Sc2SeS2 [Immm] / ML-r2SCAN+rVV10 / ΔE_f: -2.1 eV per atom
NaBeBiS2Se [C2221] / ML-r2SCAN+rVV10 / ΔE_f: -0.9 eV per atom